Task: estimate the ML-r²SCAN+rVV10 with HSE06 band edges result for Pm-3m YAg(110) on F-43m BeTe(110) (remark: this method failed a lab check).
Answer: electron barrier 1.04 eV

Task: estimate the ML-r2SCAN meta-GGA result for Hf3Rh5 on BAs(001).
Answer: interface energy 1.00 J/m²

Task: estimate the ML-r2SCAN meta-GGA result for VCoSi/AlGaAs2(110).
Answer: interface energy 1.83 J/m²

Task: estimate the ML-r2SCAN meta-GGA result for GdGeBiO5 (P21/m, monoclinic).
Answer: hole mass 2.68 m_e

Q: What does ML-r2SCAN meta-GGA give for the (001) facet of Ba2Ca3Si2N6 (C2/m, monoclinic)?
A: The ionization energy is 1.71 eV.

Task: estimate the ML-HSE06 on a learned potential's paths result for migration of the O vacancy in SmSc3O6 (Ia-3, cubic) (ion charge: -2, path: the easiest).
Answer: migration barrier 0.69 eV

Task: estimate the ML-r²SCAN with HSE06 band edges result for Nb-site vanadium in Ba4Nb2O9 (P63/m, hexagonal) (remark: further charges may be stable).
Answer: transition level above valence band (0/-1) 3.72 eV

Q: What does ML-r2SCAN meta-GGA give for CaZrO3 (Imma) (remark: without LO-TO splitting)?
A: The highest zone-center phonon frequency is 784 cm-1.